Estimates from a network trained on simulations for possibly hypothetical materials.

[ML-r2SCAN with HSE06 band edges] Al7BN8 [#8], Be substituting for B, growth conditions most conducive to defect formation (remark: further charges may be stable): defect formation energy with EF halfway between the VBM and CBM = -1.0 eV
[ML-r2SCAN with HSE06 band edges] Ca3Bi4P3AtPbO17 [#2], At-on-Pb antisite defect, growth conditions most conducive to defect formation (remark: further charges may be stable): defect formation energy with EF halfway between the VBM and CBM = 1.4 eV
[an ML model of the study of a defect (r2SCAN, against HSE06's band edges)] iron diarsenide [#14], H in an interstitial position (remark: further charges may be stable): defect formation energy at mid-gap under the most favorable growth conditions = 1.3 eV
[ML-r2SCAN+rVV10 with HSE06 band edges] BaMgSnS4 [#43], vacant Sn site, growth conditions most conducive to defect formation (remark: further charges may be stable): defect formation energy with EF halfway between the VBM and CBM = 2.3 eV
[ML-r2SCAN with HSE06 band edges] CdBeSn2P4 [#82], vacant P site, growth conditions most conducive to defect formation (remark: further charges may be stable): defect formation energy with EF halfway between the VBM and CBM = 1.4 eV
[ML-r2SCAN with HSE06 band edges] CuAlSe2 [I-42d], Ir on Al's site, in the growth that favours it most (remark: further charges may be stable): defect formation energy with EF halfway between the VBM and CBM = 1.8 eV
[ML-r2SCAN+rVV10 with HSE06 band edges] Ag2In2SeS3 [#5], Sr substituting for Ag, growth conditions most conducive to defect formation (remark: further charges may be stable): defect formation energy with EF halfway between the VBM and CBM = 1.0 eV
[ML-r2SCAN+rVV10 with HSE06 band edges] BiAl2Se4 [P4/nnc], As on Se's site, in the growth that favours it most (remark: further charges may be stable): defect formation energy with EF halfway between the VBM and CBM = 0.6 eV
[ML-r2SCAN with HSE06 band edges] SnTe3O8 [#206], N substituting for O, growth conditions most conducive to defect formation (remark: further charges may be stable): defect formation energy with EF halfway between the VBM and CBM = 3.2 eV
[ML-r2SCAN+rVV10 with HSE06 band edges] MgAl2Se4 [#166], Co substituting for Mg, growth conditions most conducive to defect formation (remark: further charges may be stable): defect formation energy with EF halfway between the VBM and CBM = 0.3 eV
[ML-r2SCAN+rVV10 with HSE06 band edges] FeU2Se5 [C2/c], interstitial Se, in the growth that favours it most (remark: further charges may be stable): defect formation energy with EF halfway between the VBM and CBM = 1.7 eV
[ML-r2SCAN+rVV10 with HSE06 band edges] MgSnTe2 [I-42d], Mg on Te's site, in the growth that favours it most (remark: further charges may be stable): defect formation energy with EF halfway between the VBM and CBM = 3.0 eV
[ML-r2SCAN+rVV10 with HSE06 band edges] Cu2CdGeTe3S [#8], Dy substituting for Cd, growth conditions most conducive to defect formation (remark: further charges may be stable): defect formation energy with EF halfway between the VBM and CBM = 1.8 eV
[ML-r2SCAN+rVV10 with HSE06 band edges] BeHgCd2Se4 [#121], Cd-on-Hg antisite defect, growth conditions most conducive to defect formation (remark: further charges may be stable): defect formation energy with EF halfway between the VBM and CBM = -0.1 eV
[ML-r2SCAN with HSE06 band edges] Tl2CeAg2Te4 [#12], vacant Te site, growth conditions most conducive to defect formation (remark: further charges may be stable): defect formation energy with EF halfway between the VBM and CBM = 1.5 eV
[ML-r2SCAN with HSE06 band edges] InBO3 [R-3c], Mg on In's site, in the growth that favours it most (remark: further charges may be stable): defect formation energy with EF halfway between the VBM and CBM = 0.5 eV
[ML-r2SCAN with HSE06 band edges] Al8SbAs7 [#216], F in an interstitial position, growth conditions most conducive to defect formation (remark: further charges may be stable): defect formation energy with EF halfway between the VBM and CBM = 1.7 eV
[ML-r2SCAN with HSE06 band edges] RuP2Se4 [#2], N substituting for Se, growth conditions most conducive to defect formation (remark: further charges may be stable): defect formation energy with EF halfway between the VBM and CBM = 2.2 eV
[an ML model of the study of a defect (r2SCAN, against HSE06's band edges)] scandia [#60], Co substituting for Sc (remark: further charges may be stable): defect formation energy at mid-gap under the most favorable growth conditions = 0.7 eV
[ML-r2SCAN with HSE06 band edges] Cu3InSe3 [#160], Cu self-interstitial, growth conditions most conducive to defect formation (remark: further charges may be stable): defect formation energy with EF halfway between the VBM and CBM = 0.7 eV
[ML-r2SCAN+rVV10 with HSE06 band edges] TlSb2S4Cl [#12], Tl-on-Sb antisite defect, growth conditions most conducive to defect formation (remark: further charges may be stable): defect formation energy with EF halfway between the VBM and CBM = 0.4 eV
[ML-r2SCAN with HSE06 band edges] Ga4As3P [#215], vacant As site, growth conditions most conducive to defect formation (remark: further charges may be stable): defect formation energy with EF halfway between the VBM and CBM = 2.8 eV
[ML-r2SCAN with HSE06 band edges] Ca2SrWO6 [P21/c], W vacancy, in the growth that favours it most (remark: further charges may be stable): defect formation energy with EF halfway between the VBM and CBM = 7.0 eV
[ML-r2SCAN with HSE06 band edges] CaBi2O4 [R3m], interstitial O, in the growth that favours it most (remark: further charges may be stable): defect formation energy with EF halfway between the VBM and CBM = 0.6 eV
[an ML model of the study of a defect (r2SCAN+rVV10, against HSE06's band edges)] CdSiAsP [#24], At in an interstitial position (remark: further charges may be stable): defect formation energy at mid-gap under the most favorable growth conditions = 4.2 eV
[ML-r2SCAN+rVV10 with HSE06 band edges] MgHg2Se3 [#44], Hg self-interstitial, growth conditions most conducive to defect formation (remark: further charges may be stable): defect formation energy with EF halfway between the VBM and CBM = 0.6 eV
[an ML model of the study of a defect (r2SCAN+rVV10, against HSE06's band edges)] CsK2Au3Sb2 [R-3m], interstitial Nb (remark: further charges may be stable): defect formation energy at mid-gap under the most favorable growth conditions = 3.5 eV
[ML-r2SCAN+rVV10 with HSE06 band edges] Cd2TeSe [#156], vacant Se site, growth conditions most conducive to defect formation (remark: further charges may be stable): defect formation energy with EF halfway between the VBM and CBM = 1.4 eV
[ML-r2SCAN with HSE06 band edges] Cu2BeSiSe4 [#121], N substituting for Se, growth conditions most conducive to defect formation (remark: further charges may be stable): defect formation energy with EF halfway between the VBM and CBM = 1.9 eV
[ML-r2SCAN with HSE06 band edges] orthorhombic potassium calcium fluoride [#62], Ho substituting for Ca, growth conditions most conducive to defect formation (remark: further charges may be stable): defect formation energy with EF halfway between the VBM and CBM = -2.4 eV
[ML-r2SCAN with HSE06 band edges] Ca3MoO6 [#148], F substituting for O, growth conditions most conducive to defect formation (remark: further charges may be stable): defect formation energy with EF halfway between the VBM and CBM = -0.8 eV
[an ML model of the study of a defect (r2SCAN+rVV10, against HSE06's band edges)] Sc2CaSe4 [#12], Ca-on-Sc antisite defect (remark: further charges may be stable): defect formation energy at mid-gap under the most favorable growth conditions = 0.3 eV